Neural-network predictions.

AgBaPO4 (P3, No. 143) | ML-r2SCANh | estimated band-gap energy: 3.8 eV
Be(0001)/LiCl(110) | ML-r2SCAN+rVV10 with HSE06 band edges | n-type Schottky barrier: 4.8 eV